# ML estimates for possibly hypothetical materials

cubic FeSi(100)/hexagonal Ru(0001); ML-r2SCAN+rVV10 (remark: this method failed a lab check); ideal work of separation (W_sep): 4.79 J/m²
CsCl-type ErMg(100) on a trigonal CaMg2N2(0001) substrate; ML-r2SCAN+rVV10 with HSE06 band edges (remark: this method failed a lab check; 4f levels left out); φBn: 1.12 eV
trigonal TiLaSbO6 [P312], T/K = 300; ML-r²SCAN; isotope-pure lattice thermal conductivity (LTC): 5.2 W m⁻¹ K⁻¹
tetragonal Ta5Mo2C5 (tantalum molybdenum carbide) [I4/mmm]; ML-r²SCAN; estimated band gap: 0.00 eV
1L-GaTe on a PtTe2 electrode; ML-r2SCAN+rVV10; unrelaxed work of adhesion: 0.24 J/m²
junction between LaScO3 and PbHf0.5Ti0.5O3, pseudomorphic on La0.5Y0.5ScO3(001); an ML model of a dielectric-dependent hybrid + spin-orbit coupling (remark: this method failed a lab check); barrier height for electrons going from LaScO3 to PbHf0.5Ti0.5O3: -2.08 eV
tetragonal Ba2ZnN2(110)/hexagonal Si3N4(11-20); ML-r2SCAN+rVV10 (remark: this method failed a lab check); ideal work of separation (W_sep): 2.36 J/m²
Ruddlesden-Popper Zn2K3F7; ML-r²SCAN; high-frequency dielectric constant: 2.16